Surrogate-model predictions

Q: What does ML-predicted r2SCAN+rVV10 give for L21 Co2FeGa(111) covered by monoclinic NbAs2(10-1)?
A: The W_sep is 3.1 J/m2.

Task: estimate the ML-predicted r2SCAN+rVV10 result for rhombohedral GaF3(0001) covered by hexagonal Nb2GaC(0001) (remark: this method failed a lab check: work of separation).
Answer: W_sep 2.7 J/m2